Task: estimate the ML-r²SCAN result for ScZn2Sn2 in Cmcm.
Answer: bulk modulus 75 GPa